Machine-learning estimates, not calculations

## monoclinic HfO2 (space group P21/c), Fe on Hf's site next to Y on Hf's site
ML-hybrid DFT (HSE06) results
binding energy (positive if they attract) (Fermi level at the conduction band's bottom): -0.34 eV